However they are worded, all statements below give machine-learned estimates of the named method's results, not calculations or measurements. Some random noise has been added.

The ML-predicted r²SCAN+rVV10 result for the relaxed interfacial work of separation of Sc2O3(110) covered first with B at an areal density of 9.5 nm^-2 and then with Ba(110) (remark: this method failed a lab check: a work of adhesion's change between two substrates) is 1.0 J/m².
At the ML-predicted r²SCAN+rVV10 level, the work of adhesion (energy per area to part the interface into relaxed surfaces, leaving the impurity where the energy is lower) for Ta(110) on C-terminated Ti3AlC(111) with N at an areal density of 13.3 nm^-2 where the two meet (remark: this method has passed no lab check, and failed one on pairs that react) is about 3.69 J/m².
For Ir(111) in contact with Ta2O5(110) across an interface containing an amount of Cl equivalent to 1/2 ML (remark: not checked against measurements), the relaxed film-substrate work of separation at the ML-predicted r²SCAN level of theory is about 0.4 J/m².
For the relaxed adhesion energy (work per area to split the interface, minimized over which surface keeps the impurity) of a layer of Ta(110) on a substrate of C54-type TiSi2(010) with Cl at 0.81 monolayer coverage sandwiched between them (remark: this method has passed no lab check, and failed one on pairs that react), ML-predicted r²SCAN+rVV10 yields 0.4 J/m².
For reference, the ML-predicted r²SCAN impurity-modified work of separation for W(110) bonded to CaO(110) with 12.4 H atoms per square nanometre in between (remark: not checked against measurements) is about 0.9 J/m².
